None of the values below was calculated or measured; each is a machine-learned estimate of what the named method would yield. Some random noise has been added.

Property: interface segregation energy (referenced to the dopant inside the semiconductor, negative if the best interface site attracts it); system: Ti at an interstitial site sitting between the VGe₂ film and the Si(001) surface (remark: an idealized interface); ML-estimated r²SCAN value: -1.5 eV.
In the case of the Sn-on-Ge substitution at the junction of Zr₅Ge₃ and Ge(111) (remark: an idealized interface), the interface segregation energy (referenced to the dopant inside the semiconductor, negative if the best interface site attracts it) from ML-estimated r²SCAN is -0.19 eV.
The short answer is that the ML-estimated r²SCAN best-site segregation energy (interface minus semiconductor interior) for a single Zn interstitial where Cr meets SiGe(110) (remark: an idealized interface) is -2.5 eV.
For one Ti atom in an interstitial position located at the Si(110)/Pd boundary (remark: an idealized interface), ML-estimated r²SCAN gives the segregation energy (minimum dopant energy over interface sites minus its energy within the semiconductor) as about -1.6 eV.
If ML-estimated r²SCAN is used for Li at an interstitial site at the buried interface of Al-covered SiGe(001) (remark: an idealized interface), the resulting solute segregation energy (energy with the dopant at its preferred interface site less that with it in the semiconductor) is -0.9 eV.
Note that the ML-estimated r²SCAN interfacial segregation energy for a single N atom replacing Si at an interface site in the Rh₂Sb/Si(001) stack (remark: an idealized interface) is -2.1 eV.
The table lists the ML-estimated r²SCAN interface segregation energy (referenced to the dopant inside the semiconductor, negative if the best interface site attracts it) for C at a site normally held by Si at the boundary between SiGe(001) and a film of a-Ti₀.₈Si₀.₂O₂ (remark: an idealized interface; a learned potential made the glass) as about -1.1 eV.
The ML-estimated r²SCAN functional places the bulk-to-interface segregation energy for a single Ag interstitial at an interface site in the Zr/Ge(001) stack (remark: an idealized interface) at about -2.7 eV.
Checked the ML-estimated r²SCAN segregation energy (dopant energy at the best interface site minus that inside the semiconductor) for Fe at an interstitial site at the buried interface of Hf₂Pd (relaxed from COD 1522586)-covered Si(001) (remark: an idealized interface) and got about -3.24 eV.
Property: bulk-to-interface segregation energy; system: Sb on the Si sublattice at the interface between Sc₅Si₃ and Si(111) (remark: an idealized interface); ML-estimated r²SCAN value: -0.9 eV.
Result for the Sn-on-Ge substitution at the boundary between Ge(110) and a film of TaGe₂ (CrSi2 type) (remark: an idealized interface), ML-estimated r²SCAN level, dopant segregation energy (positive if the dopant prefers the semiconductor interior to every interface site): 0.02 eV.
Checked the ML-estimated r²SCAN segregation energy per atom (most stable interface position minus a position inside the semiconductor) for one Fe atom in an interstitial position where PtSn (relaxed from COD 1539840) meets Si(111) (remark: an idealized interface) and got about -1.9 eV.
